Estimates, from a fitted model

For each compound: ML-estimated fundamental band gap [eV]; ML-estimated highest zone-centre phonon frequency [cm-1]; ML-estimated bulk modulus K [GPa]; ML-estimated formation enthalpy [eV/atom]; ML-estimated melting point [K]
CaCuFS 3.23, 362, 80, -2.29, 1500
ZnSb1.98P0.02O6 3.40, 828, 190, -1.69, 1600
EuIr4P2Si4 0.67, 532, 170, -0.83, 1800
SmGeO3 4.45, 732, 140, -2.91, 1900
Zn0.6Ge0.4 0.84, 239, 69, 0.00, 680
Pb0.4Sn0.6Se 0.20, 65.8, 51, -0.45, 1100
CrH6K3O6 (R-3c, No. 167) 3.13, 2656, 35, -1.54, 870
FNSn (R-3m, No. 166) 2.63, 741, 110, -1.10, 1400
Zn0.67Cd0.33S (F-43m, No. 216) 3.11, 320, 71, -0.94, 1600
BRhS 1.23, 717, 160, -0.49, 1400
RuSiSbO6 1.80, 857, 200, -1.92, 1500
Cl5Pb2SbSe2 2.17, 269, 27, -0.88, 650
Ga3Li6P2Sb3 0.92, 390, 41, -0.53, 1100
Ga6ReO12 2.79, 906, 160, -2.06, 1600
CdCu1.97Ag0.03GeSe4 1.23, 271, 64, -0.41, 1100
Rb2SnCdS4 2.86, 356, 22, -1.03, 1100